orthorhombic Li4GeO4 [Cmcm], Fe_Li center, in the growth that favours it most; ML-r²SCAN with HSE06 band edges (remark: further charges may be stable); energy of formation for net charge +2 with the electron chemical potential at the VBM -3.97 eV
BaMnO2 [Fd-3m]; ML-r²SCAN+U; energy offset ΔE to the next same-spin valence band 0.002 eV